According to ML-r2SCAN, rhombohedral Mn5Cu8 (space group R3m) has a specific isochoric heat capacity cv at T = 298 K of 0.387 J g⁻¹ K⁻¹. According to ML-r2SCAN, cubic Y3Tl (space group Pm-3m) has a specific isochoric heat capacity cv at T = 298 K of 0.208 J g⁻¹ K⁻¹. According to ML-r2SCAN+U, layered perovskite NaYTiO4 (space group Pbcm) has a specific isochoric heat capacity cv at T = 298 K of 0.609 J g⁻¹ K⁻¹. At the ML-r2SCAN+rVV10 level, rhombohedral MoSb3S8 (space group R-3m) shows a specific isochoric heat capacity cv at T = 298 K of 0.382 J g⁻¹ K⁻¹. According to ML-r2SCAN+rVV10, rhombohedral GeP2S6 (space group R3) has a specific isochoric heat capacity cv at T = 298 K of 0.581 J g⁻¹ K⁻¹. According to ML-r2SCAN, orthorhombic Na6MnGeRh4S12 (space group Imm2) has a specific isochoric heat capacity cv at T = 298 K of 0.513 J g⁻¹ K⁻¹. At the ML-r2SCAN level, tetragonal Cu2ZnAl3PS5 (space group P-4) shows a specific isochoric heat capacity cv at T = 298 K of 0.556 J g⁻¹ K⁻¹. According to ML-r2SCAN, Ga8C3N4 (space group R-3m) has a specific isochoric heat capacity cv at T = 298 K of 0.430 J g⁻¹ K⁻¹. According to ML-r2SCAN, rhombohedral Cu2LaO4 (space group R3m) has a specific isochoric heat capacity cv at T = 298 K of 0.432 J g⁻¹ K⁻¹. At the ML-r2SCAN level, rhombohedral RbCr5O8 (space group R3) shows a specific isochoric heat capacity cv at T = 298 K of 0.541 J g⁻¹ K⁻¹. According to ML-r2SCAN+U, Ca3ZnFe2(CO3)6 (space group P1) has a specific isochoric heat capacity cv at T = 298 K of 0.727 J g⁻¹ K⁻¹. According to ML-r2SCAN, ScCo2Ge2 (space group I4/mmm) has a specific isochoric heat capacity cv at T = 298 K of 0.368 J g⁻¹ K⁻¹. At the ML-r2SCAN level, Zn3InFe4B (space group C2/m) shows a specific isochoric heat capacity cv at T = 298 K of 0.369 J g⁻¹ K⁻¹. At the ML-r2SCAN+U level, NaCr(SeO4)2 (space group C2/m) shows a specific isochoric heat capacity cv at T = 298 K of 0.605 J g⁻¹ K⁻¹. According to ML-r2SCAN+U, monoclinic Gd2NiPtO6 (space group P21/c) has a specific isochoric heat capacity cv at T = 298 K of 0.298 J g⁻¹ K⁻¹. According to ML-r2SCAN, cubic ZrHgAs (space group Fm-3m) has a specific isochoric heat capacity cv at T = 298 K of 0.194 J g⁻¹ K⁻¹.